Estimates for ideal, clean interfaces

{"formula": "Mg (0001)/BaO (100) interface", "xc": "surrogate r2SCAN+rVV10", "remark": "this method failed a lab check: work of separation", "work of separation W_sep [J m⁻²]": 0.63}
{"formula": "Ba2BiSbO6 (10-11)/6H SiC (0001)B interface", "xc": "surrogate r2SCAN+rVV10", "work of separation W_sep [J m⁻²]": 2.38}